Surrogate-model predictions for materials that may not exist (not simulated directly)

Compound & Functional & Remark & Material density [g/cc] \\
\hline
melt-quenched amorphous Ga$_{15}$Ge$_{11}$Te$_{74}$ & ML-r²SCAN+rVV10 & a learned potential made the glass & 5.44 \\